Predictions of a model fitted to DFT for possibly hypothetical materials (not first-principles results).

When the A15 Nb3Te(111)/monoclinic LuNbO4(010) interface is calculated with ML-r²SCAN+rVV10 (remark: this method failed a lab check), the work of interfacial separation is 1.66 J m⁻².

We ran ML-r2SCAN meta-GGA on a crystalline AuAl electrode on a-HfO2 (remark: a learned potential made the glass) and found that its unrelaxed interfacial separation energy per unit area is 2.19 J m⁻².

When the interface of In0.4375Ga0.5625As0.375Sb0.625 with In0.0625Al0.75Ga0.1875As0.8125P0.1875 (substrate: Ge(001)) is calculated with ML-HSE06 with spin–orbit coupling (remark: this method failed a lab check), the Ec(In0.0625Al0.75Ga0.1875As0.8125P0.1875) - Ec(In0.4375Ga0.5625As0.375Sb0.625) is 0.22 eV.

We ran ML-r2SCAN meta-GGA on As3Ge2Zn (space group Cc) and found that its formation enthalpy is -0.08 eV/atom.